Values estimated by a neural network

[ML-DFT-r2SCAN] Nb3Ru4Al (P4/mmm): interband imaginary permittivity ε″ at 0.5 eV = 58
[ML-DFT-r2SCAN] LaY2Cu3 (P4/mmm): interband imaginary permittivity ε″ at 0.5 eV = 70
[ML-DFT-r2SCAN] Zr2TiPt2 (C2/m): interband imaginary permittivity ε″ at 0.5 eV = 73
[ML-r²SCAN+rVV10] Bi₃PtAg₄La₂ (P-4m2): interband imaginary permittivity ε″ at 0.5 eV = 39.9
[ML-DFT-r2SCAN] Ba3Pt4Ge16 (I4/mmm): interband imaginary permittivity ε″ at 0.5 eV = 97
[ML-DFT-r2SCAN] Sc₅TeS₅ (C2/m): interband imaginary permittivity ε″ at 0.5 eV = 20.4
[ML-DFT-r2SCAN] WAuCu₆Rh₂ (C2/m): interband imaginary permittivity ε″ at 0.5 eV = 68
[ML-DFT-r2SCAN] Mg8Rh2Ag (C2/m): interband imaginary permittivity ε″ at 0.5 eV = 86
[ML-DFT-r2SCAN] Nb₂Ge₈Pt (C2/m): interband imaginary permittivity ε″ at 0.5 eV = 40.1
[ML-DFT-r2SCAN] Fe2Ru (Fd-3m): interband imaginary permittivity ε″ at 0.5 eV = 76
[ML-DFT-r2SCAN] In₅Rh₇Ba (Imm2): interband imaginary permittivity ε″ at 0.5 eV = 74
[ML-DFT-r2SCAN] Ni5AuZn4 (P4/mmm): interband imaginary permittivity ε″ at 0.5 eV = 53